| crystal | symmetry | case | functional | result |
|---|---|---|---|---|
| Cu2NiO3 | C2/c | (0 0 1) facet | ML-r2SCAN meta-GGA | specific surface energy 0.98 J/m^2 |
| BaNF | C2/m | (1 1 1) facet, from the bulk band edges | ML-HSE06 hybrid DFT | ionization energy 3.32 eV |